{"compound": "Mg16CdTeS16", "space_group": "I-43m, No. 217", "method": "ML-DFT-r2SCAN", "predicted band gap [eV]": 3.25}
{"compound": "ordered Hg0.5Cd0.5Se0.5S0.5(11-20)", "space_group": "R3m, No. 160", "method": "an ML model of the study of adsorption in HSE06 (starting from r2SCAN's structures)", "adsorption energy of CO by HSE06 [eV]": -0.17}